Surrogate-model predictions

At the ML-HSE06 level, the nearest-neighbour configuration of a single La atom replacing Zr and Ga occupying one O site in HfZrO4 in Pc (an ordered alloy) shows an energy released by the reaction Ga_O(-3) + La_Zr(-1) → Ga_O–La_Zr(-4) of -0.22 eV.

According to estimated HSE06, a Zn_Mg substitution beside fluorine at an oxygen site in MgO in Fm-3m has a charge-conserving binding energy for F_O(+1) + Zn_Mg(-1) + e⁻ → F_O–Zn_Mg(-1) of 1.11 eV.

According to surrogate HSE06, the nearest-neighbour pair of one Te atom in place of a host Ge atom and the Te-on-Ge substitution in germanium has a complex binding energy, Te_Ge(+2) + Te_Ge(+2) + 2 e⁻ → Te_Ge–Te_Ge(+2) of -0.13 eV.

According to ML-predicted HSE06, one F atom in an interstitial position next to the Ni_i defect in bixbyite In2O3 has an energy released by the reaction F_i(-1) + Ni_i(+2) → F_i–Ni_i(+1) of 0.99 eV.